ML estimates for real and hypothetical materials.

[ML-r2SCAN+D3] amorphous Si14Se40Te46 (remark: a learned potential made the glass): formation energy = -0.06 eV per atom
[ML-r2SCAN meta-GGA] amorphous lanthanum scandium silicon oxide (La0.64Sc0.25Si0.11O1.555) (remark: a learned potential made the glass): formation energy = -3.47 eV per atom
[ML-r2SCAN meta-GGA] amorphous SiAlTiON (29.9 at.% Si, 4.5 at.% Al, 3.4 at.% Ti, 39.8 at.% O and 22.4 at.% N) (remark: a learned potential made the glass): formation energy = -2.19 eV per atom
[ML-r2SCAN+D3] amorphous Te-Ge-Se-Si (23 at.% Ge, 14 at.% Se and 11 at.% Si, balance Te) (remark: a learned potential made the glass): formation energy = -0.02 eV per atom